These calculated values have been blurred a little, so none is exact.

Based on approximate r2SCAN with HSE06 band edges, the E_F − E_v at the interface for Mo3Ga in contact with c-BN (110) (remark: this method failed its lab check) is estimated at 2.5 eV.
Based on approximate r2SCAN, the (0 1 0) in-plane migration barrier (upper bound) for gallium diffusing interstitially in monoclinic ordered Hf0.5Zr0.5O2 (Pc, monoclinic, ordered ferroelectric, q = +3) is estimated at 3.21 eV.
Evaluating the barrier height for electrons going from the substrate to the film for F-43m SiGe(110) on P63/mmc CuScO2(11-20) with approximate r2SCAN+rVV10 with HSE06 band edges gives -0.67 eV.
For the E_bind for C_Si× + O_N′ -> (C_Si-O_N)′ (> 0 is attractive) for carbon on the silicon site adjacent to oxygen on the nitrogen site (C_Si–O_N) in beta-silicon nitride (remark: the host may rearrange around O_N(-1)), the approximate HSE06 value is 2.58 eV.
For tin on the hafnium site adjacent to copper at an interstitial site (Sn_Hf–Cu_i) in monoclinic hafnia (remark: some electrons of Sn_Hf–Cu_i(-3) may be the host's own; the host may rearrange around Sn_Hf–Cu_i(-3)), we find the approximate r2SCAN E_bind for Sn_Hf′′ + Cu_i′ -> (Sn_Hf-Cu_i)′′′ (> 0 is attractive) to be 0.08 eV.
If approximate r2SCAN is used for interstitial Br at the Si0.75Ge0.25/Si(001) interface (areal density 1.69 × 10¹⁴ cm⁻²) (remark: the alloy is an ordered stand-in), the resulting solute partitioning energy from silicon into Si0.75Ge0.25 is -0.31 eV.
